At the ML-DFT-r2SCAN level, SnPd3Y (P4mm) shows a lowest bare plasma energy over all polarisations of 4.30 eV.
According to ML-DFT-r2SCAN, Cu3InCaSr (Fmmm) has a lowest bare plasma energy over all polarisations of 3.31 eV.
At the ML-DFT-r2SCAN level, Pd5BiSc4 (P4/mmm) shows a lowest bare plasma energy over all polarisations of 3.08 eV.
According to ML-DFT-r2SCAN, AlNi5Mg2Se2 (P4/mbm) has a lowest bare plasma energy over all polarisations of 2.28 eV.